Surrogate-model predictions

formula, space group, case, method, remark, result
hexagonal La2O3, P-3m1, interstitial N next to interstitial N, ML-estimated HSE06, shallow levels aren't counted, (3+/2+) thermodynamic transition level above the valence band edge 1.54 eV
θ-aluminium oxide, -, "Fe diffusing interstitially, q = +2", ML-estimated r2SCAN, -, migration barrier 0.57 eV
elemental silicon (Si), -, pair made of Zn on a lattice site and Sc on a lattice site, estimated HSE06, -, binding energy for Sc_Si^{0} + Zn_Si^{0} -> (Sc_Si-Zn_Si)^{0} (energy released on pairing) 1.68 eV
alpha-quartz SiO2, P3221, S on O's site next to Si on O's site, surrogate HSE06, shallow levels aren't counted, (0/-) thermodynamic transition level above the valence band edge 5.39 eV
monoclinic hafnium dioxide, -, pair made of Te incorporated on the O sublattice and F incorporated on the O sublattice, surrogate HSE06, -, binding energy for F_O^{+} + Te_O^{2-} -> (F_O-Te_O)^{-} (energy released on pairing) 1.4 eV
bixbyite In2O3, Ia-3, Te on O's site next to Zr on In's site, ML-predicted HSE06, -, binding energy for Te_O^{2+} + Zr_In^{+} -> (Te_O-Zr_In)^{3+} (energy released on pairing) -0.55 eV
gallium monoarsenide (GaAs), -, pair made of P incorporated on the Ga sublattice and F incorporated on the As sublattice, ML-HSE06, shallow levels aren't counted, (2+/0) thermodynamic transition level above the valence band edge 0.62 eV
rutile tin(IV) oxide, "P4_2/mnm, No. 136", pair made of Sc incorporated on the Sn sublattice and Ga incorporated on the Sn sublattice, ML-HSE06, -, binding energy for Ga_Sn^{+} + Sc_Sn^{0} -> (Ga_Sn-Sc_Sn)^{+} (energy released on pairing) 0.85 eV
α-quartz germanium oxide, "P3_121, No. 152", pair made of Ti incorporated on the Ge sublattice and Si incorporated on the Ge sublattice, ML-estimated HSE06, shallow levels aren't counted, (+/0) thermodynamic transition level above the valence band edge 0.42 eV
zinc-blende Si0.5Ge0.5, "F-43m, No. 216", "pair made of P incorporated on the Si sublattice and O incorporated on the Ge sublattice, alloy in an ordered configuration", estimated HSE06, shallow levels aren't counted, (+/0) thermodynamic transition level below the conduction band edge 0.33 eV
ordered Hf0.5Zr0.5O2, "Pc, No. 7", "pair made of an O interstitial and Zn incorporated on the Zr sublattice, alloy in an ordered configuration", ML-estimated HSE06, -, binding energy for neutral pair from neutral constituents (energy released on pairing) 1.43 eV
4H-carborundum, -, "migration of the Cd_C–v_C pair, q = -2", ML-estimated r2SCAN, -, migration barrier 4.36 eV
h-boron nitride, "P6_3/mmc, No. 194", pair made of a Li interstitial and a Cr interstitial, ML-predicted HSE06, -, binding energy for Cr_i^{2+} + Li_i^{+} -> (Cr_i-Li_i)^{3+} (energy released on pairing) -1.6 eV
beta-gallia, -, pair made of a Li interstitial and P incorporated on the O sublattice, estimated HSE06, shallow levels aren't counted, (4+/2+) thermodynamic transition level above the valence band edge 1.47 eV
gallium mononitride (GaN), -, pair made of P incorporated on the N sublattice and a N-on-Ga antisite defect, estimated HSE06, -, binding energy for EF at the CBM (energy released on pairing) 2.09 eV
aluminium nitride (AlN), -, pair made of a Ni interstitial and a Cr interstitial, estimated HSE06, shallow levels aren't counted, (3+/2+) thermodynamic transition level above the valence band edge 0.98 eV